Estimated by a model fitted to DFT

alpha-quartz silicon(IV) oxide, hydrogen in an interstitial position next to an yttrium-on-silicon substitution
functional: surrogate DFT-HSE06
pairing energy for (Y_Si-H_i)²⁻ from Y_Si⁻ + H_i⁻ (energy cost of separating the pair): -0.48 eV